Machine-learning estimates, not calculations

When Au(111) on NbO(110) (niobium monoxide structure) is calculated with ML-r2SCAN+rVV10 (remark: this method has passed no lab check, and failed one on pairs that react), the work of separation is 2.5 J/m².